Estimated by a model fitted to DFT

Ti2N(111) grown on AlF3(10-14) was studied in estimated r²SCAN+rVV10 (remark: this method failed a lab check: work of separation), where its work of separation equals 1.43 J/m².
Within estimated r²SCAN+rVV10, P63/mmc Hf(10-11) on Pnma TcP3(100) (remark: this method failed a lab check: work of separation) is found to have a work of separation of 3.91 J/m².